Surrogate-model predictions for possibly hypothetical materials (not first-principles results).

Calculations on the (102) face of Be<sub>2</sub>BSbN<sub>4</sub> (space group #121) with ML-r²SCAN yield an ionization energy of 5.4 eV.
With ML-r²SCAN+U, we obtain for the (001) face of NiTeO<sub>4</sub> (space group #14) an ionization energy of 7.2 eV.
Calculations on the (11-2) face of aluminum lead oxide Al<sub>2</sub>Pb<sub>2</sub>O<sub>7</sub> (space group #15) with ML-r²SCAN yield an ionization energy of 7.1 eV.
With ML-r²SCAN, we obtain for the (011) face of Ru<sub>3</sub>SeS<sub>5</sub> (space group #19) an ionization energy of 5.1 eV.
Calculations on the (001) face of Na<sub>2</sub>Ca<sub>4</sub>SiTe<sub>3</sub> (space group #59) with ML-r²SCAN yield an ionization energy of 2.8 eV.
Calculations on the (11-20) face of magnesium tungsten oxide Mg<sub>2</sub>W<sub>3</sub>O<sub>8</sub> (space group #160) with ML-r²SCAN+U+rVV10 yield an ionization energy of 5.2 eV.
With ML-r²SCAN+rVV10, we obtain for the (10-14) face of NbNOF<sub>6</sub> (space group #146) an ionization energy of 9.8 eV.
With ML-r²SCAN, we obtain for the (101) face of thallium niobium selenide Tl<sub>4</sub>Nb<sub>2</sub>Se<sub>11</sub> (space group #5) an ionization energy of 5.1 eV.
Calculations on the (10-10) face of gold bismuth oxide AuBiO<sub>2</sub> (space group #194) with ML-r²SCAN yield an ionization energy of 4.6 eV.
With ML-r²SCAN, we obtain for the (101) face of Tl<sub>6</sub>Te<sub>2</sub>As<sub>6</sub>SeS<sub>9</sub> (space group #2) an ionization energy of 5.1 eV.
Calculations on the (001) surface of YBiV2O8 (space group I-4m2) with ML-r²SCAN yield an ionization energy of 7.5 eV.
With ML-r²SCAN, we obtain for the (001) surface of Na7Sc2Cl7O17 (space group P21) an ionization energy of 5.5 eV.
With ML-r²SCAN, we obtain for the (010) face of Zn<sub>4</sub>InGa<sub>9</sub>BiN<sub>3</sub>O<sub>16</sub> (space group #2) an ionization energy of 5.6 eV.
With ML-r²SCAN, we obtain for the (010) face of monoclinic LiBO<sub>2</sub> an ionization energy of 6.7 eV.
Calculations on the (10-10) surface of Y3MnInS7 (space group P63) with ML-r²SCAN yield an ionization energy of 5.5 eV.
With ML-r²SCAN, we obtain for the (0001) face of sodium indium selenide NaInSe<sub>2</sub> (space group #166) an ionization energy of 3.3 eV.